Estimates for ideal, clean interfaces

We ran surrogate r2SCAN+rVV10 on F-43m BP(100) on P4/nmm NdOCl(001) and found that its work of separation is 0.34 J/m². We ran surrogate r2SCAN+rVV10 on the P-3m1 Co2AlSi2(01-11)/I4/mmm HfH2(101) interface and found that its work of separation is 2.69 J/m². When the Fm-3m Au(100)/P4/mmm MnPt(001) interface is calculated with surrogate r2SCAN+rVV10, the work of separation is 3.98 J/m². When the Fd-3m C(111)/R-3m RbLaSe2(0001) interface is calculated with surrogate r2SCAN+rVV10, the work of separation is 0.55 J/m². When the P4/mmm CoPt(001)/Fm-3m Co2MnAl(100) interface is calculated with surrogate r2SCAN+rVV10, the work of separation is 5.05 J/m². When F-43m CdS(110) on I-42d CdSiAs2(101) is calculated with surrogate r2SCAN+rVV10, the work of separation is 0.61 J/m². When the Pnma Co2Si(001)/Pmn21 Cu2ZnSiS4(010) interface is calculated with surrogate r2SCAN+rVV10 (remark: this method failed a lab check: work of separation), the work of separation is 1.23 J/m². We ran surrogate r2SCAN+rVV10 on I4/mcm Ta5Si3(110) on Pm-3m YZn(110) and found that its work of separation is 3.28 J/m². When the Pm-3m NdZn(111)/P-31c Ti3O(0001) interface is calculated with surrogate r2SCAN+rVV10, the work of separation is 3.27 J/m². We ran surrogate r2SCAN+rVV10 on the Pn-3m SiC2N4(111)/P-3m1 SrMg2Sb2(0001) interface and found that its work of separation is 1.08 J/m². When the I4/mmm ZrAl3(001)/R-3m RbTbSe2(10-11) interface is calculated with surrogate r2SCAN+rVV10 (remark: this method failed a lab check: work of separation), the work of separation is 0.63 J/m². We ran surrogate r2SCAN+rVV10 on the Tl(0001)/NbN(110) interface (remark: this method has passed no lab check, and failed one on pairs that react) and found that its work of separation is 1.68 J/m². We ran surrogate r2SCAN+rVV10 on Fd-3m YPt2(110) on Ia-3 Gd2O3(110) (remark: this method failed a lab check: work of separation) and found that its work of separation is 1.74 J/m². When the C2/m Ni3Sn4(100)/Fm-3m DyH2(111) interface is calculated with surrogate r2SCAN+rVV10, the work of separation is 2.12 J/m². We ran surrogate r2SCAN+rVV10 on the P4/nmm LaCuOS(001)/Pm-3m TlBr(100) interface and found that its work of separation is 0.73 J/m². When the Pm-3m CoGa(110)/I4/mmm K2MgH4(001) interface is calculated with surrogate r2SCAN+rVV10 (remark: this method failed a lab check: work of separation), the work of separation is 0.53 J/m².